| Compound | Symmetry | Theory | Interband ε2 (1 eV) |
|---|---|---|---|
| Sn12Bi7Te4O21 | R-3m | ML-r2SCAN+rVV10 | 2.72 |
| GdIr2O4 | P-1 | ML-DFT (r2SCAN) | 7.1 |